ML-HSE06 + spin-orbit coupling predicts that the Al$_{0.5}$Ga$_{0.5}$As$_{0.1875}$Sb$_{0.8125}$/In$_{0.4375}$Ga$_{0.5625}$As$_{0.75}$Sb$_{0.25}$ interface, strained to GaSb (001) (remark: this method failed a lab check) has a valence band discontinuity ΔE$_{v}$ (positive if higher in Al$_{0.5}$Ga$_{0.5}$As$_{0.1875}$Sb$_{0.8125}$) of 0.0 eV.

ML-r²SCAN predicts that LiClO$_{3}$ (space group P2$_{1}$3, #198) has a conduction-band effective mass of 7 m_e.

ML-r²SCAN and r²SCAN+rVV10 predicts that AgCuZnSiS$_{4}$ (space group I-4, #82) has a low-frequency dielectric constant of 9.

ML-r²SCAN predicts that amorphous NiFeB alloy (atomic ratio Ni:Fe:B = 53:37:10) (remark: a learned potential made the glass) has a ρ of 8.2 g/cm3.

ML-r²SCAN, quasi-harmonic to first order gives Fe$_{4}$Si$_{3}$ (space group R-3m, #166) an α$_{V}$/3 at 300 K (r2SCAN) of 11 ×10⁻⁶ K⁻¹.

ML-r²SCAN gives amorphous SiO2/HfO2 with an oxide layer of 50% Ge and 50% V (remark: a learned potential made the glass; this method failed a lab check; the HfO2 is largely crystalline) a threshold voltage shift of -0.18 V.

ML-r²SCAN gives amorphous B21Te49Se30 (remark: a learned potential made the glass) a zero-frequency dielectric constant of 17.

ML-r²SCAN+rVV10 predicts that a-Ga–In–Ge–O (19.9 at.% Ga, 14.5 at.% In, 4.7 at.% Ge and 60.9 at.% O) (remark: a learned potential made the glass) has a ρ of 5.8 g/cm3.

ML-r²SCAN+rVV10 with HSE06 band edges gives TiSi$_{2}$ (010) [Cmcm] deposited on Ba$_{2}$HfS$_{4}$ (001) (remark: this method failed a lab check) an n-type barrier height of -0.7 eV.

ML-r²SCAN predicts that VCuIr$_{4}$Pd$_{2}$Pt$_{4}$ (space group P-62m, #189) has an enthalpy of formation of -0.2 eV atom⁻¹.

ML-r²SCAN+rVV10 predicts that a-Al–Zr–O–N (23.1 at.% Al, 18.2 at.% Zr, 34 at.% O and 24.7 at.% N) (remark: a learned potential made the glass) has an energy of formation of -2.5 eV atom⁻¹.

ML-r²SCAN+rVV10 gives a-Si–Al–Mg–Ba–O–N (26.3 at.% Si, 5 at.% Al, 3.9 at.% Mg, 3.5 at.% Ba, 49.1 at.% O and 12.3 at.% N) (remark: a learned potential made the glass) a Young's modulus of elasticity of 94 GPa.

ML-r²SCAN gives Ca$_{3}$In$_{2}$Fe (space group Cmmm, #65) a G of 21 GPa.

ML-HSE06 predicts that PbWO$_{3}$F$_{2}$ (space group Ama2, #40) has an optical permittivity ε$_{opt}$ of 3.7.

ML-r²SCAN predicts that an isolated Al solute atom in Zr (space group P6/mmm, #191) has a dissolution energy from the elemental solute of -0.8 eV.

ML-r²SCAN predicts that K3MoN3 (space group C2/m) has a predicted band gap of 1.8 eV.